ML estimates for materials that may not exist (not simulated directly):

crystal  space group  method  result
Er2SiO4S  Pbcm, No. 57  ML-r²SCAN, quasi-harmonic to first order  αV/3 at 300 K (r2SCAN) 8.5 ×10⁻⁶ K⁻¹
NaMg3Al2  Pmma  ML-DFT (r2SCAN)  bulk modulus B 39.6 GPa